Estimated by a model fitted to DFT

Crystal; Method; Work of interfacial separation [J/m^2]
I4/mcm Fe2B(001) on I41md TaAs(001); surrogate r2SCAN+rVV10; 5.52
P6/mmm YSi2(10-11) on P4/nmm ZrSiSe(001); surrogate r2SCAN+rVV10; 0.5